A fitted model's guesses for real and hypothetical materials (not first-principles results).

Compound; Space group; Method; Refractive index at 589 nm
Cs1 I4 K2 Rb1; #10; ML-r2SCAN+rVV10 shifted to the HSE06 gap; 1.75
In5 P3 S3; #25; ML-r2SCAN+rVV10 shifted to the HSE06 gap; 2.93
Lu3Cu2AgSe6; P21; ML-r2SCAN+rVV10 shifted to the HSE06 gap; 3.11
Al3 As3 In1 P1; #36; ML-r2SCAN shifted to the HSE06 gap; 3.23
As8 Ca13 Cd1 Cs2 Sb2; #2; ML-r2SCAN+rVV10 shifted to the HSE06 gap; 3.35
Ba1 O17 Si5 Y4; #11; ML-r2SCAN shifted to the HSE06 gap; 1.73
Rb4 Se11 Ta2; #29; ML-r2SCAN+rVV10 shifted to the HSE06 gap; 2.88
Cr2 La1 Nd3 O12; #1; ML-r2SCAN shifted to the HSE06 gap; 2.24
Br4 F2 K2 Zr1; #12; ML-r2SCAN+rVV10 shifted to the HSE06 gap; 1.81
Ba3 P2 Sb4 Sr3; #189; ML-r2SCAN+rVV10 shifted to the HSE06 gap; 3.47
As1 S8 Sm1 Te2; #40; ML-r2SCAN shifted to the HSE06 gap; 3.37
Cl41 Pb11 Rb3 Sr8; #70; ML-r2SCAN shifted to the HSE06 gap + SOC; 1.92
Hf1 Mg1 O6 Te1; #163; ML-r2SCAN shifted to the HSE06 gap; 1.93
Li1 Sc1 Se2; #166; ML-r2SCAN shifted to the HSE06 gap; 2.84
Ac2 Bi1 Ga1 O6; #125; ML-r2SCAN shifted to the HSE06 gap + SOC; 2.36
As4 Ga4 La2 O21 Si1; #4; ML-r2SCAN shifted to the HSE06 gap; 1.85